Cu4Ag8SnGe3 [I4/mmm] by ML-r2SCAN meta-GGA => R(450 nm) 57.9 %